Machine-learning estimates, not calculations

Compound  Method  Remark  Interfacial work of separation [J/m²]
orthorhombic ScSi(010)/cubic Li2Te(111) junction  surrogate r2SCAN+rVV10  this method failed a lab check: work of separation  0.9
tetragonal Cu2CdSiTe4(103)/orthorhombic Li2PdO2(001) junction  surrogate r2SCAN+rVV10  -  0.4
AlB2-type YbSi2(10-11)/tetragonal CuGaSe2(110) junction  surrogate r2SCAN+rVV10  this method failed a lab check: work of separation  1.2
cubic CaS(100)/trirutile MgSb2O6(001) junction  surrogate r2SCAN+rVV10  -  1.2
Pm-3m TmAu(110) on I4/mcm Mo5Si3(101)  surrogate r2SCAN+rVV10  -  3.1
monoclinic Ta2O5(110)/triclinic CaGe2O5(100) junction  surrogate r2SCAN+rVV10  -  1.4
bcc Mo(110)/orthorhombic Rb2P3(111) junction  surrogate r2SCAN+rVV10  this method failed a lab check: work of separation  1.9
cubic BAs(110)/rhombohedral MgPdF6(01-12) junction  surrogate r2SCAN+rVV10  -  1.7